Calculated results with some random noise added

Mg on Hf's site next to Mg on Hf's site in monoclinic HfO2 in P21/c was studied in approximate HSE06 hybrid DFT (remark: Mg_Hf–Mg_Hf(-4) may not be converged), where its binding energy of the complex ((Mg_Hf-Mg_Hf)[4-] formed from Mg_Hf[2-] + Mg_Hf[2-], positive means attraction) equals -0.64 eV.